crystal & space group & method & C44 [GPa] \\
\hline
ZrZn3Ni16Pt2Rh & #12 & ML-DFT (r2SCAN) & 107 \\
ScMg3Er4 & #123 & ML-DFT (r2SCAN) & 49 \\
CaSn4In3 & #123 & ML-DFT (r2SCAN) & 7 \\
Mn11Ga8 & #62 & ML-DFT (r2SCAN) & 55 \\
NiPtSnO6 & #102 & ML-r²SCAN+U & 83 \\
Cd2SnBr6 & C2/m & ML-r²SCAN+rVV10 & 9 \\
TiNbSi2Sb2 & #99 & ML-DFT (r2SCAN) & 97 \\
Pt5GaSe & #162 & ML-DFT (r2SCAN) & 29 \\
Ba2Sr4Eu3As6 & P-3m1 & ML-DFT (r2SCAN) & 18 \\
Ti2ZnC & #63 & ML-DFT (r2SCAN) & 65 \\
MoNbCSe2 & #156 & ML-r²SCAN+rVV10 & 19 \\
HgTi4Ru5 & #123 & ML-DFT (r2SCAN) & 74 \\
TiGe2O6 & #58 & ML-DFT (r2SCAN) & 161 \\
YPdMg2Ge2 & #164 & ML-DFT (r2SCAN) & 42 \\
Sc3TiGa3Pd3W5 & #164 & ML-DFT (r2SCAN) & 63 \\
TmVO4 & #65 & ML-DFT (r2SCAN) & 75 \\
Cd2Ga6NiTe12 & #2 & ML-r²SCAN+rVV10 & 19 \\
Mn3Sc4V6O24 & #2 & ML-r²SCAN+U & 47 \\
Mg3Ga2O6 & #139 & ML-DFT (r2SCAN) & 74 \\
C12H32O22V2 & #2 & ML-r²SCAN+rVV10 & 13 \\
MnBe6GaCo4Rh & #216 & ML-DFT (r2SCAN) & 150 \\
YHfCo2 & #123 & ML-DFT (r2SCAN) & 60 \\
SrCuScS3 & P21/m & ML-r²SCAN+rVV10 and r²SCAN & 35 \\
LaZr2Ga2Si2Pt4 & Pnma & ML-DFT (r2SCAN) & 71 \\
Sc2MoC2 & #136 & ML-DFT (r2SCAN) & 105 \\
La3RhPtIn3Ge & #174 & ML-DFT (r2SCAN) & 50 \\
Sc2AlN3 & #5 & ML-DFT (r2SCAN) & 121 \\
Sc6Sn3Sb8C4S6 & #187 & ML-DFT (r2SCAN) & 9 \\
Fe3GeH & #15 & ML-DFT (r2SCAN) & 67 \\
NiNb2B6 & P6/mmm & ML-DFT (r2SCAN) & 172 \\
Sc3CuAg & #63 & ML-DFT (r2SCAN) & 42 \\
Ni8Br & I4/mmm & ML-DFT (r2SCAN) & 81 \\